Estimates, from a fitted model

Columns: ML-estimated bulk modulus [GPa]; ML-estimated volume per atom [Å³/atom]; ML-estimated Young's modulus [GPa]; ML-estimated θ_D [kelvin]; ML-estimated highest optical phonon frequency [THz]
Sr₄Ta₂O₉ is 100, 15.29, 130, 371, 24.4
AsRhO₄ is 130, 11.08, 160, 454, 25.6
MgP₂ is 51, 22.4, 68, 412, 14.4
MnPOs is 200, 13.07, 280, 374, 13.3
O₆PSc₃ is 140, 11.99, 160, 555, 28.2
Te₂Ga₃Ge is 41, 27.0, 59, 225, 8.35
Fe₀.₀₆Os₀.₉₄ is 400, 13.92, 619, 458, 7.07
Ga₂W is 160, 15.54, 190, 327, 7.95